Estimates, from a fitted model

For each compound: ML-estimated room-temperature thermal conductivity [W m⁻¹ K⁻¹]; ML-estimated bulk modulus [GPa]; ML-estimated volume per atom [Å³ per atom]; ML-estimated energy of formation [eV/atom]
P21/c Ca3Si2Sn2As2 = 5.6 48.1 25.1 -0.71
TmSbRu = 11.7 121 20.7 -0.78
NdMgRh = 12.7 72 21.6 -0.58
CaIr0.51Pt0.49O3 = 4.43 170 11.36 -1.9
AgZnAs3S6 = 0.81 26.0 22.1 -0.29
Nd3Ir = 1.81 51 28.4 -0.48
RbSiP2O7F = 1.91 43.0 13.61 -2.8
ZrCoGe = 7.1 157 15.46 -0.76
PrCo4P12 = 8.0 152 14.24 -0.59
KGdAg4S4 = 0.51 53 22.2 -0.9
KAlTe2 = 1.21 20.0 32.5 -1.0
Ca0.2Yb0.02Mg0.8SiN2O0.03 = 8.8 167 11.13 -1.4
TaNiSn = 10.8 154 17.30 -0.22
H12OsSeN4Cl2O2 = 1.31 17.6 10.82 -0.43
Sr8Al6HgLa2O21 = 1.26 105 14.56 -3.2
Cr1.46CuGe0.54Se4 = 1.12 69 20.6 -0.56